ML-r²SCAN+rVV10 gives amorphous La60Hf22Si18 oxynitride with 50% N (remark: a learned potential made the glass) an E_form of -2.56 eV atom⁻¹.
ML-DFT-r2SCAN gives H2KO2Rb (P2_1) a static ε_r of 8.3.
ML-DFT-r2SCAN predicts that Sr8Mg2Ga (C2/m) has an estimated VBM–CBM gap of 0.00 eV.
ML-r²SCAN+rVV10 with HSE06 band edges predicts that Te(10-10) on top of MgF2(110) has a hole barrier from Te into MgF2 of 6.43 eV.
ML-DFT-r2SCAN predicts that the interchange of one Si atom and one Fe atom in Fe3Hf2Si (P4mm) (charge: 0) has an E_f (close antisite pair) of 1.09 eV.
ML-r²SCAN+rVV10 gives a neutral arsenic vacancy (VAs) in As5In4Li3Mg (C2/m) (As-rich) a defect formation enthalpy ΔH_f of 2.04 eV.
ML-DFT-r2SCAN gives Ca2CuPt3 (R-3m) a shear elastic modulus of 56 GPa.
ML-r²SCAN with HSE06 band edges predicts that lithium replacing zinc (LiZn) in Ba3ZnNb2O9 (barium zinc niobate) (P-3m1) (remark: further charges may be stable) has a trap level E_t − E_v (0/-) of 0.60 eV.
ML-DFT-r2SCAN predicts that the dilute limit of Ag doping in Zn (zinc) (Fm-3m) has a solution energy relative to the elemental solute of 0.24 eV.
ML-DFT-r2SCAN predicts that Co3Ge2Ni3Zr8 (Pmma) has an estimated VBM–CBM gap of 0.00 eV.
ML-r²SCAN+rVV10 gives Pnma SrSnO3(010) on I4/mcm Ta2B(001) (remark: this method failed a lab check) an ideal work of separation (W_sep) of 4.22 J m-2.
ML-RPBE predicts that the (111) facet of AsInNi (P4/nmm) has an E_ads(H) from RPBE of 0.12 eV.
ML-DFT-r2SCAN gives Zr4Ni2Al5 (P2/m) an enthalpy of formation of -0.49 eV atom⁻¹.
ML-r²SCAN with HSE06 band edges predicts that lithium replacing magnesium (LiMg) in MgMoO4·H2O (P-1) (remark: further charges may be stable) has a trap level E_t − E_v (0/-) of 1.92 eV.
ML-DFT-r2SCAN gives Al5SiPd3Au (Pm) an estimated VBM–CBM gap of 0.00 eV.
ML-DFT-r2SCAN gives BCo15P15V (Cm) an estimated VBM–CBM gap of 0.00 eV.